ML-HSE06 with spin–orbit coupling predicts that the InₓGa₁₋ₓAs (x = 0.1875)–Hg₀.₄₃₇₅Cd₀.₅₆₂₅S₀.₆₂₅Se₀.₃₇₅ heterointerface, strained to InAs (110) (remark: this method failed a lab check) has a valence band lineup (In₀.₁₈₇₅Ga₀.₈₁₂₅As measured from Hg₀.₄₃₇₅Cd₀.₅₆₂₅S₀.₆₂₅Se₀.₃₇₅) of 0.9 eV. ML-HSE06 with spin–orbit coupling predicts that the GaAs₁₋ₓPₓ (x = 0.8125)–InₓAl₁₋ₓP (x = 0.9375) heterointerface, strained to GaAs (001) (remark: this method failed a lab check) has a valence band lineup (GaAs₀.₁₈₇₅P₀.₈₁₂₅ measured from In₀.₉₃₇₅Al₀.₀₆₂₅P) of 0.1 eV. ML-HSE06 with spin–orbit coupling predicts that Al/Hg0.625Cd0.1875Mg0.1875S0.875Se0.125 on InP(001) (remark: this method failed a lab check) has a valence band lineup (Al measured from Hg₀.₆₂₅Cd₀.₁₈₇₅Mg₀.₁₈₇₅S₀.₈₇₅Se₀.₁₂₅) of 0.6 eV. ML-HSE06 with spin–orbit coupling gives the In₀.₆₂₅Al₀.₃₇₅As₀.₈₁₂₅P₀.₁₈₇₅–In₀.₆₂₅Ga₀.₃₇₅As₀.₈₁₂₅P₀.₁₈₇₅ heterointerface, strained to InP (001) (remark: this method failed a lab check) a valence band lineup (In₀.₆₂₅Al₀.₃₇₅As₀.₈₁₂₅P₀.₁₈₇₅ measured from In₀.₆₂₅Ga₀.₃₇₅As₀.₈₁₂₅P₀.₁₈₇₅) of -0.2 eV. ML-HSE06 with spin–orbit coupling gives the In₀.₁₂₅Ga₀.₈₇₅As₀.₀₆₂₅Sb₀.₉₃₇₅–AlAs₁₋ₓSbₓ (x = 0.25) heterointerface, strained to GaSb (001) (remark: this method failed a lab check) a valence band lineup (In₀.₁₂₅Ga₀.₈₇₅As₀.₀₆₂₅Sb₀.₉₃₇₅ measured from AlAs₀.₇₅Sb₀.₂₅) of 0.6 eV. ML-HSE06 with spin–orbit coupling gives GaP0.25Sb0.75/In0.625Al0.125Ga0.25As0.25P0.75 on InP(001) (remark: this method failed a lab check) a valence band lineup (GaP₀.₂₅Sb₀.₇₅ measured from In₀.₆₂₅Al₀.₁₂₅Ga₀.₂₅As₀.₂₅P₀.₇₅) of 0.8 eV. ML-HSE06 with spin–orbit coupling gives CdSe0.1875Te0.8125/InSb on CdTe(001) (remark: this method failed a lab check) a valence band lineup (CdSe₀.₁₈₇₅Te₀.₈₁₂₅ measured from InSb) of -0.7 eV. ML-HSE06 with spin–orbit coupling gives the Si₁₋ₓGeₓ (x = 0.5)–Si₁₋ₓGeₓ (x = 0.71875) heterointerface, strained to Si₀.₃₁₂₅Ge₀.₆₈₇₅ (001) (remark: this method failed a lab check) a valence band lineup (Si₀.₅Ge₀.₅ measured from Si₀.₂₈₁₂₅Ge₀.₇₁₈₇₅) of -0.2 eV. ML-HSE06 with spin–orbit coupling gives AlSb/MgS0.25Se0.6875Te0.0625 on CdS(001) (remark: this method failed a lab check) a valence band lineup (AlSb measured from MgS₀.₂₅Se₀.₆₈₇₅Te₀.₀₆₂₅) of 2.2 eV. ML-HSE06 with spin–orbit coupling gives the HgₓZn₁₋ₓSe (x = 0.3125)–ZnS₁₋ₓTeₓ (x = 0.3125) heterointerface, strained to GaAs (001) (remark: this method failed a lab check) a valence band lineup (Hg₀.₃₁₂₅Zn₀.₆₈₇₅Se measured from ZnS₀.₆₈₇₅Te₀.₃₁₂₅) of -0.1 eV. ML-HSE06 with spin–orbit coupling gives the Al₀.₈₇₅Ga₀.₁₂₅As₀.₅₆₂₅P₀.₄₃₇₅–GaAs₁₋ₓPₓ (x = 0.5) heterointerface, strained to GaAs (001) (remark: this method failed a lab check) a valence band lineup (Al₀.₈₇₅Ga₀.₁₂₅As₀.₅₆₂₅P₀.₄₃₇₅ measured from GaAs₀.₅P₀.₅) of -0.5 eV. ML-HSE06 with spin–orbit coupling gives GaAs/In0.0625Ga0.9375As on AlP(001) (remark: this method failed a lab check) a valence band lineup (GaAs measured from In₀.₀₆₂₅Ga₀.₉₃₇₅As) of 0.0 eV.